Predictions of a model fitted to DFT for possibly hypothetical materials.

Zn16Cu9Pt3Au5 (No. 164) | ML-r2SCAN | interband contribution to ε2 at 1.25 eV 16
Mg2Ni2P3 (No. 15) | ML-r2SCAN | interband contribution to ε2 at 1.25 eV 16
LaY3P8 (No. 38) | ML-r2SCAN | interband contribution to ε2 at 1.25 eV 7
Mg8Au2Zn3 (No. 65) | ML-r2SCAN | interband contribution to ε2 at 1.25 eV 30
Ca3La3Te4P2 (No. 10) | ML-r2SCAN+rVV10 | interband contribution to ε2 at 1.25 eV 0.6
LaFePdGa2 (No. 119) | ML-r2SCAN | interband contribution to ε2 at 1.25 eV 31
Mg5Zr2Al2CN4 (No. 75) | ML-r2SCAN | interband contribution to ε2 at 1.25 eV 11
Ti2NbSb (P4/mmm) | ML-r2SCAN | interband contribution to ε2 at 1.25 eV 33
Pt2ZrAl (No. 59) | ML-r2SCAN | interband contribution to ε2 at 1.25 eV 23
NiCo3 (No. 123) | ML-r2SCAN | interband contribution to ε2 at 1.25 eV 28
Ba3Ca10Ag7Sb5 (No. 140) | ML-r2SCAN | interband contribution to ε2 at 1.25 eV 12
Sr6In2NF (No. 225) | ML-r2SCAN+rVV10 | interband contribution to ε2 at 1.25 eV 2.3
Lu8SiSe3S3 (No. 166) | ML-r2SCAN | interband contribution to ε2 at 1.25 eV 15
Nb2Te3 (No. 12) | ML-r2SCAN+rVV10 | interband contribution to ε2 at 1.25 eV 14
Ca2MgPt3Al4 (No. 115) | ML-r2SCAN | interband contribution to ε2 at 1.25 eV 26
CaCuBi2 (Cmcm) | ML-r2SCAN+rVV10 | interband contribution to ε2 at 1.25 eV 12
Cu4W7Ge6 (No. 229) | ML-r2SCAN | interband contribution to ε2 at 1.25 eV 29
W2Ru3Co3 (No. 6) | ML-r2SCAN | interband contribution to ε2 at 1.25 eV 48
Al6Cr3Re6C11 (No. 191) | ML-r2SCAN | interband contribution to ε2 at 1.25 eV 12
Al8ZnNiAu3 (No. 65) | ML-r2SCAN | interband contribution to ε2 at 1.25 eV 13
Ti4MoSi4 (No. 139) | ML-r2SCAN | interband contribution to ε2 at 1.25 eV 30
DyScIn2CuAu (No. 31) | ML-r2SCAN | interband contribution to ε2 at 1.25 eV 35
Sc14Ta5In14B2W11 (No. 139) | ML-r2SCAN | interband contribution to ε2 at 1.25 eV 30
Er6Cu2Al (Immm) | ML-r2SCAN | interband contribution to ε2 at 1.25 eV 32